Rough figures, taken from calculations and perturbed at random

* 2H-MoS2, complex formed by an interstitial H atom and a N dopant on a S site: approximate HSE06 binding energy (energy released on pairing) for Fermi level in the middle of the gap 3.02 eV
* HfO2 [Pca21], Al on Hf's site next to F on O's site: approximate HSE06 binding energy (energy released on pairing) for (Al_Hf–F_O) (q = -2) from Al_Hf (q = -1) + F_O (q = -1) 0.56 eV
* 4H-SiC, complex formed by an interstitial H atom and a Cl dopant on a C site: approximate HSE06 binding energy (energy released on pairing) for (Cl_C–H_i) (q = +2) from Cl_C (q = +3) + H_i (q = -1) 2.71 eV
* bixbyite In2O3 [Ia-3], Hf on In's site next to interstitial H: approximate HSE06 binding energy (energy released on pairing) for Fermi level at the conduction band minimum -0.32 eV
* zinc-blende GaAs, complex formed by an interstitial H atom and a S dopant on an As site: approximate HSE06 binding energy (energy released on pairing) for neutral pair from neutral constituents 1.7 eV
* CaF2 [Fm-3m], La on Ca's site next to O on F's site: approximate HSE06 binding energy (energy released on pairing) for neutral pair from neutral constituents 5.28 eV
* 2H-WSe2, complex formed by a Cl dopant on a Se site and a Cl dopant on a Se site: approximate HSE06 binding energy (energy released on pairing) for (Cl_Se–Cl_Se) (q = 0) from Cl_Se (q = 0) + Cl_Se (q = 0) 0.42 eV
* sinoite (Si2N2O), complex formed by a N vacancy and a B dopant on a Si site: approximate HSE06 (remark: B_Si–v_N can rearrange into a lower defect; v_N can rearrange into a lower defect) binding energy (energy released on pairing) for Fermi level at the conduction band minimum -1.26 eV
* m-ZrO2, complex formed by an interstitial H atom and a C dopant on an O site: approximate HSE06 (remark: C_O–H_i(+7) may not be converged; C_O(+6) may not be converged) binding energy (energy released on pairing) for Fermi level at the host's own trapped hole's level -0.52 eV
* wurtzite GaN [P63mc], C on N's site next to Ca on Ga's site: approximate HSE06 binding energy (energy released on pairing) for (C_N–Ca_Ga) (q = +2) from C_N (q = +1) + Ca_Ga (q = +1) 2.84 eV
* β-Ga2O3, complex formed by a native Ga interstitial and a Ca dopant on a Ga site: approximate HSE06 binding energy (energy released on pairing) for (Ca_Ga–Ga_i) (q = 0) from Ca_Ga (q = -1) + Ga_i (q = +1) 1.07 eV
* c-BN, complex formed by a N vacancy and an O dopant on a N site: approximate HSE06 (remark: O_N–v_N can rearrange into a lower defect; v_N can rearrange into a lower defect) binding energy (energy released on pairing) for (O_N–V_N) (q = +2) from O_N (q = +1) + V_N (q = +1) -0.71 eV
* InGaZnO4 [P2/m], complex formed by an O vacancy and a Mg dopant on a Zn site, ordered alloy: approximate HSE06 binding energy (energy released on pairing) for (Mg_Zn–V_O) (q = 0) from Mg_Zn (q = 0) + V_O (q = 0) -0.43 eV
* CuAu-I ordered In0.5Ga0.5As [P-4m2], complex formed by a S dopant on an As site and a Be dopant on a Ga site, ordered alloy: approximate HSE06 binding energy (energy released on pairing) for neutral pair from neutral constituents 1.32 eV
* wurtzite AlN [P63mc], Ge on Al's site next to Ge on Al's site: approximate HSE06 binding energy (energy released on pairing) for (Ge_Al–Ge_Al) (q = 0) from Ge_Al (q = -1) + Ge_Al (q = +1) 0.46 eV
* B4 ZnO, complex formed by a Sn dopant on a Zn site and a Cl dopant on an O site: approximate HSE06 binding energy (energy released on pairing) for neutral pair from neutral constituents 0.11 eV
* cubic Sc2O3 [Ia-3], complex formed by a Zr dopant on a Sc site and a Mg dopant on a Sc site: approximate HSE06 binding energy (energy released on pairing) for neutral pair from neutral constituents 4.62 eV
* α-Al2O3, complex formed by an interstitial H atom and a Hf dopant on an Al site: approximate HSE06 binding energy (energy released on pairing) for (Hf_Al–H_i) (q = -2) from Hf_Al (q = -1) + H_i (q = -1) 1.04 eV
* alpha-quartz SiO2, complex formed by a Si vacancy and an As dopant on a Si site: approximate HSE06 (remark: As_Si–v_Si(-5) can rearrange into a lower defect; the host may rearrange around As_Si–v_Si(-5); As_Si–v_Si(-5) may not be converged; v_Si(-4) may not be converged) binding energy (energy released on pairing) for (As_Si–V_Si) (q = -5) from As_Si (q = -1) + V_Si (q = -4) -0.56 eV
* ordered Hf0.5Zr0.5O2 [Pc], complex formed by a Ti dopant on a Hf site and a La dopant on a Zr site, ordered alloy: approximate HSE06 binding energy (energy released on pairing) for (La_Zr–Ti_Hf) (q = -1) from La_Zr (q = -1) + Ti_Hf (q = 0) 0.15 eV
* diamond (C), complex formed by substitutional N and substitutional As: approximate HSE06 binding energy (energy released on pairing) for neutral pair from neutral constituents 2.83 eV
* beta-Si3N4 [P63/m], Al on Si's site next to Mg on Si's site: approximate HSE06 binding energy (energy released on pairing) for (Al_Si–Mg_Si) (q = 0) from Al_Si (q = 0) + Mg_Si (q = 0) 0.56 eV
* B1 MgO, complex formed by an interstitial H atom and a B dopant on a Mg site: approximate HSE06 binding energy (energy released on pairing) for neutral pair from neutral constituents 5.07 eV
* Si-I, complex formed by an interstitial O atom and an interstitial N atom: approximate HSE06 binding energy (energy released on pairing) for Fermi level at the valence band maximum 1.72 eV